Ti3Au2C2 (space group R-3m)
functional: ML-r2SCAN, quasi-harmonic to first order
r²SCAN orientation-averaged coefficient of linear thermal expansion at 300 K: 9.9 ppm/°C

NaHfS2 (space group R-3m)
functional: ML-r²SCAN
α$_{V}$/3 at 300 K: 18.3 ppm/°C

monoclinic CuLi$_{6}$O$_{4}$ (space group No. 15)
functional: ML-r2SCAN, quasi-harmonic to first order
r²SCAN orientation-averaged coefficient of linear thermal expansion at 300 K: 18.8 ppm/°C

tetragonal Hf$_{9}$GeSi$_{4}$ (space group No. 140)
functional: ML-r2SCAN, quasi-harmonic to first order
r²SCAN orientation-averaged coefficient of linear thermal expansion at 300 K: 7.7 ppm/°C

hexagonal Cu$_{16}$Ga$_{18}$Li$_{3}$Ge$_{2}$ (space group No. 191)
functional: ML-r2SCAN+rVV10, quasi-harmonic to first order
r²SCAN orientation-averaged coefficient of linear thermal expansion at 300 K: 18.0 ppm/°C

tetragonal Pd$_{2}$Cd$_{4}$MgLa (space group No. 123)
functional: ML-r²SCAN
α$_{V}$/3 at 300 K: 17.4 ppm/°C

triclinic TiGd$_{2}$O$_{5}$ (space group No. 2)
functional: ML-r²SCAN
α$_{V}$/3 at 300 K: 7.3 ppm/°C

Zr4Sc18TiGeN21 (space group P-3c1)
functional: ML-r2SCAN, quasi-harmonic to first order
r²SCAN orientation-averaged coefficient of linear thermal expansion at 300 K: 7.9 ppm/°C

cubic TiMg$_{2}$O$_{4}$ (space group No. 227)
functional: ML-r2SCAN, quasi-harmonic to first order
r²SCAN orientation-averaged coefficient of linear thermal expansion at 300 K: 6.9 ppm/°C

tetragonal Fe$_{8}$MgSr$_{7}$ (space group No. 87)
functional: ML-r2SCAN, quasi-harmonic to first order
r²SCAN orientation-averaged coefficient of linear thermal expansion at 300 K: 15.5 ppm/°C

rhombohedral CuTi$_{32}$C$_{28}$ (space group No. 155)
functional: ML-r2SCAN, quasi-harmonic to first order
r²SCAN orientation-averaged coefficient of linear thermal expansion at 300 K: 6.1 ppm/°C

orthorhombic Cd$_{5}$Cu$_{2}$Cs$_{4}$S$_{8}$ (space group No. 30)
functional: ML-r2SCAN+rVV10, quasi-harmonic to first order
r²SCAN orientation-averaged coefficient of linear thermal expansion at 300 K: 18.6 ppm/°C